Surrogate-model predictions

At the ML-r²SCAN+rVV10 level, a Pm-3m MgAg(111)/Im-3m Ta(100) junction shows a work of separation (WoS) of 3.1 J/m2.
At the ML-r²SCAN+rVV10 level, a Cmce Ga(001)/R-3m RbLaO$_2$(10-14) junction (remark: this method failed a lab check: work of separation) shows a work of separation (WoS) of 0.8 J/m2.
At the ML-r²SCAN+rVV10 level, a Pm-3n Cr$_3$Si(110)/R-3m RbHoSe$_2$(10-14) junction (remark: this method failed a lab check: work of separation) shows a work of separation (WoS) of 1.6 J/m2.
According to ML-r²SCAN+rVV10, a Fd-3m ZrW$_2$(111)/Im-3m Mo(110) junction has a work of separation (WoS) of 6 J/m2.
At the ML-r²SCAN+rVV10 level, a P6/mmm MgB$_2$(10-10)/R-3m Y$_2$C(0001) junction shows a work of separation (WoS) of 3.7 J/m2.
At the ML-r²SCAN+rVV10 level, B-terminated rhenium diboride-structured ReB$_2$(0001) with a Nb(110) overlayer (remark: this method has passed no lab check, and failed one on pairs that react) shows an interfacial cleavage energy of 4.8 J/m2.
According to ML-r²SCAN+rVV10, a R32 Ni$_3$S$_2$(01-12)/Pm-3m HfIr$_3$(110) junction has a work of separation (WoS) of 4.6 J/m2.
According to ML-r²SCAN+rVV10, I4/mcm Ta2Si(101) on Pnma Fe3C(110) has a work of separation (WoS) of 4 J/m2.
At the ML-r²SCAN+rVV10 level, Pt(111) on BaWO4(101) (scheelite structure) (remark: this method failed a lab check: a work of adhesion's change between two substrates) shows an interfacial cleavage energy of 0.6 J/m2.
At the ML-r²SCAN+rVV10 level, Fd-3m LaNi2(100) on Pnma HfSi(110) shows a work of separation (WoS) of 3 J/m2.
According to ML-r²SCAN+rVV10, a P2$_1$/m HfTe$_3$(001)/Fm-3m Yb(110) junction has a work of separation (WoS) of 1.6 J/m2.
At the ML-r²SCAN+rVV10 level, a R-3m KBiS$_2$(11-20)/Fd-3m Ge(111) junction shows a work of separation (WoS) of 0.9 J/m2.
At the ML-r²SCAN+rVV10 level, a P6$_3$/mmc Hf$_2$S(10-12)/P-42$_1$m BaS$_3$(100) junction (remark: this method failed a lab check: work of separation) shows a work of separation (WoS) of 3.9 J/m2.
At the ML-r²SCAN+rVV10 level, an I4/mcm KN$_3$(001)/Fm-3m KCl(100) junction shows a work of separation (WoS) of 0.3 J/m2.
At the ML-r²SCAN+rVV10 level, a Fd-3m Y$_2$Ti$_2$O$_7$(110)/F-43m VFeSb(110) junction shows a work of separation (WoS) of 1.3 J/m2.
At the ML-r²SCAN+rVV10 level, a Pm-3m PrHg(100)/Immm Li$_2$PdO$_2$(001) junction (remark: this method failed a lab check: work of separation) shows a work of separation (WoS) of 2.6 J/m2.
At the ML-r²SCAN+rVV10 level, a Fm-3m Al(100)/I4/mmm NbGa$_3$(101) junction shows a work of separation (WoS) of 2.5 J/m2.
According to ML-r²SCAN+rVV10, P6422 TaSi2(10-10) on Pm-3m CsCl(110) (remark: this method failed a lab check: work of separation) has a work of separation (WoS) of 0.8 J/m2.
At the ML-r²SCAN+rVV10 level, Fm-3m Co2MnGa(100) on Fm-3m SnF3(100) (remark: this method failed a lab check: work of separation) shows a work of separation (WoS) of 1.3 J/m2.
At the ML-r²SCAN+rVV10 level, a Fm-3m Co$_2$MnGe(110)/R-3m CsICl$_2$(01-12) junction (remark: this method failed a lab check: work of separation) shows a work of separation (WoS) of 1.2 J/m2.
According to ML-r²SCAN+rVV10, a P6$_3$/mmc Ti(10-11)/Im-3m Cr(100) junction has a work of separation (WoS) of 3.7 J/m2.
At the ML-r²SCAN+rVV10 level, a P4/nmm Ba$_2$OTe(001)/P2$_1$2$_1$2$_1$ ZnO$_2$H$_2$(101) junction shows a work of separation (WoS) of 0.5 J/m2.
At the ML-r²SCAN+rVV10 level, P4/mmm CoPt(001) on I-4 ZnGa2Te4(100) (remark: this method failed a lab check: work of separation) shows a work of separation (WoS) of 1.8 J/m2.
At the ML-r²SCAN+rVV10 level, I-42m Cu2WS4(001) on Pm-3m Rb3AuO(100) shows a work of separation (WoS) of 0.4 J/m2.